Approximate values: calculated results with some random noise added.

The segregation energy at the most favorable site for Pb-doped Ru at 400 K, according to approximate DFT-r2SCAN, is about -1.4 eV.
Here the association energy for (Mg_Zr-Y_Zr)′ formed from Mg_Zr^× + Y_Zr′ (isolated defects minus complex) for the magnesium–yttrium complex (Mg_Zr–Y_Zr) in m-zirconium(IV) oxide is given by approximate PBE0 as 0.32 eV.
In approximate DFT-r2SCAN, the migration barrier ΔE_m in all three dimensions (upper limit) associated with Mg_i diffusion in orthorhombic yttrium(III) fluoride (charge state +2) is about 2.71 eV.
The approximate r²SCAN+rVV10 prediction for the work of separation (WoS) of the NbAs (103)/MoP (10-11) interface is 2.84 J/m².
Modelling the vacancy–hydrogen complex (V_O–H_i) in hafnon (hafnium(IV) silicate) with approximate PBE0, one finds that the double acceptor level (-2/-1) above E_v is 6.3 eV.
Turning to a Σ11(113) grain boundary in Co with P for its tight atom, the approximate r²SCAN (VASP, cutoff ev: 450, mesh ang: 32) grain boundary segregation energy per defect amounts to -0.26 eV.
Estimated double acceptor level (-2/-1) above E_v for the vacancy–hydrogen complex (V_B–H_i) in h-boron nitride (P63/mmc) (approximate DFT-r2SCAN): 2.95 eV.
Approximate DFT-HSE06 | the aluminum–germanium complex (Al_Y–Ge_Y) in cubic yttrium sesquioxide (Ia-3) | association energy for Fermi level in the middle of the gap (isolated defects minus complex) | 0.46 eV
Result for the hafnium–lithium complex (Hf_In–Li_Zn) in indium gallium zinc oxide (P2/m, ordered alloy), approximate DFT-HSE06 level, association energy for (Hf_In-Li_Zn)^× formed from Hf_In^• + Li_Zn′ (isolated defects minus complex): 0.85 eV.
Applied to the TmMg (110)/TiO2 (110) (P42/mnm) interface (remark: this method failed a lab check: a barrier's change between two metals on one substrate; 4f levels left out), approximate r²SCAN+rVV10 with HSE06 band edges gives the hole injection barrier as about 2.46 eV.
As for Ga on Si's site next to P on C's site in 4H-SiC (P63mc), the association energy for Fermi level at the conduction band minimum (isolated defects minus complex) with approximate DFT-HSE06 comes out at about 0.83 eV.
The solute energy difference (germanium interior minus silicon interior) for lead occupying Ge or Si lattice sites at the interface of germanium on (110)-oriented silicon (incorporated dose: 1.59x10^14 at/cm2), according to approximate DFT-r2SCAN, is about 0.03 eV.
Here the association energy for Fermi level at the valence band maximum (isolated defects minus complex) for S on Ge's site next to Si on Ge's site in diamond-cubic Ge (Fd-3m) is given by approximate DFT-HSE06 as about -0.1 eV.
Checked the approximate DFT-r2SCAN migration barrier ΔE_m in all three dimensions (upper limit) for Zn_i diffusion in gallium mononitride (charge state +2) and got about 1.27 eV.
